crystalline Ni3BiN4 electrode on a-ZrO2 | ML-DFT (r2SCAN) (remark: a learned potential made the glass) | unrelaxed work of separation: 1.28 J m⁻²